Values estimated by a neural network (not calculations)

When In0.6875Al0.3125P/In0.75Al0.25As0.125P0.875 on InP(001) is calculated with ML-HSE06 with spin–orbit coupling (remark: this method failed a lab check), the electron barrier from the first layer into the second is -0.1 eV.

We ran ML-HSE06 with spin–orbit coupling on In0.5625Al0.4375As0.9375P0.0625/GaAs0.8125P0.1875 on In0.6875Ga0.3125As(001) (remark: this method failed a lab check) and found that its electron barrier from the first layer into the second is -0.2 eV.

We ran ML-HSE06 with spin–orbit coupling on GaAs0.6875P0.3125/In0.4375Al0.5625As on Ge(110) (remark: this method failed a lab check) and found that its electron barrier from the first layer into the second is 0.0 eV.

When a ZnTe0.8125Se0.1875/Al0.375In0.625P heterostructure grown on GaAs(001) is calculated with ML-HSE06 with spin–orbit coupling (remark: this method failed a lab check), the electron barrier from the first layer into the second is -0.3 eV.

We ran ML-HSE06 with spin–orbit coupling on a Ge0.71875Si0.28125/Ge0.8125Si0.1875 heterostructure grown on Si0.03125Ge0.96875(001) (remark: this method failed a lab check) and found that its electron barrier from the first layer into the second is 0.1 eV.

When a Cd0.6875Zn0.3125Se/Al0.375In0.625As heterostructure grown on InAs(110) is calculated with ML-HSE06 with spin–orbit coupling (remark: this method failed a lab check), the electron barrier from the first layer into the second is 0.1 eV.

We ran ML-HSE06 with spin–orbit coupling on GaAs0.6875Sb0.3125/AlAs on Si(110) (remark: this method failed a lab check) and found that its electron barrier from the first layer into the second is -0.1 eV.

When a Ge/Cd0.5625Zn0.4375S heterostructure grown on Si(001) is calculated with ML-HSE06 with spin–orbit coupling (remark: this method failed a lab check), the electron barrier from the first layer into the second is -0.3 eV.

We ran ML-HSE06 with spin–orbit coupling on an In0.75Al0.25As0.875Sb0.125/InSb0.25As0.75 heterostructure grown on GaAs0.0625Sb0.9375(001) (remark: this method failed a lab check) and found that its electron barrier from the first layer into the second is -0.3 eV.

When Si0.71875Ge0.28125/Si0.375Ge0.625 on Ge0.9Sn0.1(110) is calculated with ML-HSE06 with spin–orbit coupling (remark: this method failed a lab check), the electron barrier from the first layer into the second is 0.2 eV.

We ran ML-HSE06 with spin–orbit coupling on a Ga0.9375In0.0625As/Ge0.625Si0.375 heterostructure grown on In0.375Ga0.625As(001) (remark: this method failed a lab check) and found that its electron barrier from the first layer into the second is 0.0 eV.

We ran ML-HSE06 with spin–orbit coupling on a GaAs/AlP0.5625As0.4375 heterostructure grown on Ge(110) (remark: this method failed a lab check) and found that its electron barrier from the first layer into the second is -0.1 eV.